# Learned estimates of DFT results for known or invented materials

compound; functional; remark; Young's modulus E [GPa]
amorphous Ta40Ge6S42Te12; ML-r2SCAN+rVV10; a learned potential made the glass; 70
glassy La2O3–Nb2O5–HfO2 (42.6 mol% La2O3, 21.3 mol% Nb2O5, 36.1 mol% HfO2); ML-r2SCAN+rVV10; a learned potential made the glass; 90